These calculated values have been blurred a little, so none is exact

We ran approximate HSE06 on the Al_Hf-Ti_Hf complex in HfO2 [Pca21] and found that its binding energy of the pair in charge state -1 is 0.75 eV. We ran approximate HSE06 on a complex of C occupying one N site and the Al_Ga substitutional defect at nearest-neighbour separation in wurtzite GaN and found that its binding energy of the neutral pair is -0.24 eV. When substitutional Ge on the Zr sublattice paired with an O interstitial in monoclinic ZrO2 is calculated with approximate HSE06, the location of ε(+1/0) above the valence band edge is 1.01 eV. We ran approximate HSE06 on B on C's site next to interstitial H in 4H-SiC and found that its binding energy (positive if they attract) (Fermi level at the valence band's top) is 1.06 eV.